ML-r2SCAN gives Na₂MgZnSn₄GeB₆ (P1) a static dielectric constant κ of 19.
ML-HSEsol gives NdZnAsO (P4/nmm) a static dielectric constant κ of 21.
ML-r2SCAN gives LaO(O₃) (Pmn2₁) a static dielectric constant κ of 15.
ML-r2SCAN gives Mg3MoN4 (Pmn21) a static dielectric constant κ of 10.